Estimates from a network trained on simulations (not calculations):

Calculations on CsBiO3 in P63/mmc with ML-r²SCAN and HSE06 yield an electronic part of the relative permittivity (ε_el) of 3.58.